A fitted model's guesses for materials that may not exist (not simulated directly)

With ML-r2SCAN meta-GGA, we obtain for Co4 Ga8 Y1 (I4/mmm, #139) a Debye temperature θ<sub>D</sub> of 402 K.
With ML-r2SCAN meta-GGA, we obtain for B8 Cr3 Rh3 S1 Se1 (P2<sub>1</sub>/m, #11) an interband part of Im ε(ω) at a photon energy of 1.5 eV of 21.8.